ML estimates for materials that may not exist

Calculations on Dy$_{8}$ScIn$_{7}$Ir$_{7}$Rh (P$\bar{6}$2m) with ML-DFT (r2SCAN) yield an unscreened intraband plasma energy of 2.91 eV.

With ML-DFT (r2SCAN), we obtain for La$_{6}$CoRh$_{2}$Pd (R3) an unscreened intraband plasma energy of 2.35 eV.

Calculations on PrIr2Zn2 (P4/nmm, #129) with ML-DFT (r2SCAN) yield an unscreened intraband plasma energy of 3.62 eV.

Calculations on Sc3Ni2RhZn3 (P-62m) with ML-DFT (r2SCAN) yield an unscreened intraband plasma energy of 3.71 eV.

Calculations on FeSnAs (Pmn2$_{1}$) with ML-DFT (r2SCAN) yield an unscreened intraband plasma energy of 3.27 eV.

With ML-DFT (r2SCAN), we obtain for Re8OsPt (P-3m1) an unscreened intraband plasma energy of 5.71 eV.

Calculations on Y$_{3}$Mg$_{5}$Ga$_{8}$Ag$_{2}$Pd$_{15}$ (R3m) with ML-DFT (r2SCAN) yield an unscreened intraband plasma energy of 4.57 eV.

With ML-DFT (r2SCAN), we obtain for Mg$_{5}$TaPt$_{6}$ (Cmmm) an unscreened intraband plasma energy of 4.97 eV.

Calculations on Mg$_{2}$WAu (P4/mmm) with ML-DFT (r2SCAN) yield an unscreened intraband plasma energy of 5.40 eV.

Calculations on La$_{6}$Sn$_{3}$As$_{3}$PS$_{3}$ (Imma) with ML-r²SCAN+rVV10 yield an unscreened intraband plasma energy of 2.72 eV.

Calculations on Cu$_{7}$Rh (Cmmm) with ML-DFT (r2SCAN) yield an unscreened intraband plasma energy of 5.53 eV.

Calculations on YSiP (P4/nmm) with ML-r²SCAN+rVV10 yield an unscreened intraband plasma energy of 5.17 eV.